## TlCuThSe3 (space group Cmcm)
ML-hybrid DFT (HSE06) results
estimated band gap: 2.32 eV

## NdIn3B4O12 (space group C2/c, no. 15)
ML-hybrid DFT (HSE06) results
remark: 4f levels left out
estimated band gap: 5.11 eV

## YGdCr2O8 (space group F222, no. 22)
ML-hybrid DFT (HSE06) results
estimated band gap: 1.87 eV

## LaTcO5 (space group I41/amd, no. 141)
ML-hybrid DFT (HSE06) results
estimated band gap: 3.18 eV

## C12H15N5O3 (space group P-1)
ML-hybrid DFT (HSE06) results
estimated band gap: 3.79 eV

## SnNbO3F (space group P-1)
ML-hybrid DFT (HSE06) results
estimated band gap: 3.11 eV

## Al4Cr3B2Ru3O18 (space group R-3)
ML-hybrid DFT (HSE06) results
estimated band gap: 2.46 eV

## K2Ce7 (space group Cmcm, no. 63)
ML-hybrid DFT (HSE06) results
estimated band gap: 0.00 eV

## ordered K2Sb3Se4I1.5Br5.5 (space group P1, no. 1)
ML-hybrid DFT (HSE06) results
estimated band gap: 1.95 eV

## LiLaS2 (space group C2/m, no. 12)
ML-DD-r2SCANH with spin-orbit coupling results
estimated band gap: 3.36 eV

## Sr2PdF6 (space group Cmce, no. 64)
ML-hybrid DFT (HSE06) results
estimated band gap: 4.07 eV

## Tl5VSi2O10 (space group P-1)
ML-hybrid DFT (HSE06) results
estimated band gap: 3.07 eV

## LaCrO3 (space group C2/m, no. 12)
ML-hybrid DFT (HSE06) results
estimated band gap: 3.95 eV

## Ir3CuGa4 (space group R3, no. 146)
ML-hybrid DFT (HSE06) results
estimated band gap: 0.00 eV

## Ba4Al6WO16 (space group I-4m2)
ML-hybrid DFT (HSE06) results
estimated band gap: 5.49 eV

## Y8Si3Te31As22 (space group I4mm)
ML-hybrid DFT (HSE06) results
estimated band gap: 0.49 eV

## HfSiTe3O7 (space group C2/m, no. 12)
ML-hybrid DFT (HSE06) results
estimated band gap: 0.87 eV

## Ba13Ge14O (space group C2/m, no. 12)
ML-hybrid DFT (HSE06) results
estimated band gap: 0.00 eV

## KMgZn3InS6 (space group P1, no. 1)
ML-hybrid DFT (HSE06) results
estimated band gap: 3.17 eV

## ZnGaAlAs2S (space group P3m1, no. 156)
ML-hybrid DFT (HSE06) results
estimated band gap: 1.84 eV

## K3TaO4 (space group I212121, no. 24)
ML-hybrid DFT (HSE06) results
estimated band gap: 5.23 eV

## Mn3GaSb (space group Cmc21)
ML-hybrid DFT (HSE06) results
estimated band gap: 0.00 eV

## Bi3AsS6 (space group P21/m, no. 11)
ML-hybrid DFT (HSE06) results
estimated band gap: 1.24 eV

## ordered Ga0.5Al0.5GeTe0.25S0.75 (space group R3m, no. 160)
ML-GW (G₀W₀@r2SCAN) results
estimated band gap: 1.27 eV